Values estimated by a neural network for possibly hypothetical materials (not simulated directly).

ML-r2SCAN meta-GGA predicts that P3TiIn8 in No. 160 has a resistivity times mean free path of 28 ×10⁻¹⁶ Ω m².
ML-r2SCAN+U and HSE06 gives Nd3AlO6 in Cmc21 a largest shear d of 6 pC/N.
ML-r2SCAN meta-GGA gives Cu2Al3 in P-3m1 a vibrational free energy (1000 K) of -318 meV/atom.
ML-r2SCAN+rVV10 predicts that FrTlCa2F6 in No. 146 has an electron mass (in the ab plane) of 0.9 m_e.
ML-r2SCAN meta-GGA gives BaSiAu4Al2 in No. 166 an interband ε2 (1.25 eV) of 28.
ML-r2SCAN meta-GGA gives BaCaPtO3 in No. 12 a hole polaron binding of 169 meV.
ML-r2SCAN+rVV10 predicts that Tl2CoTe2 in Cm has a cohesive energy of 3.1 eV/atom.
ML-r2SCAN meta-GGA gives BaSe2 in I4/mcm a hole Frohlich coupling of 1.7.